Estimates, from a fitted model

# ML-estimated forbidden gap [eV]; ML-estimated formation enthalpy [eV/atom]; ML-estimated Debye temperature [K]
Ba2Sm2Fe3.6Sc0.4O11 is 2.07 -2.74 433
Ba2AlAsO6 is 4.72 -2.86 416
TiAg4SnSe6Cu is 0.91 -0.44 175
Ba0.05Sr0.95S [Fm-3m] is 4.22 -2.45 314
Ag0.24Na5.76Se4Zn is 2.74 -1.14 238
Ba6LaBrO7 is 4.20 -3.00 263
Bi1.97Sn0.03Te2Se is 0.29 -0.21 163
Ba3MgV0.04Ir0.96Se6 is 0.96 -1.54 192
Be3As2 is 1.33 -0.28 495
Y0.15La0.85WN3 is 1.44 -1.11 393
P0.96Si0.04 is 1.45 -0.04 340
CoInO3 is 1.48 -1.56 467
Cs12VBi3Sb9S25 is 1.46 -0.82 148
NaP0.3V0.7O3 is 3.12 -2.47 422
Si0.95Ge0.05S2 is 3.64 -0.83 278
In2MgS2O2 is 2.88 -1.64 332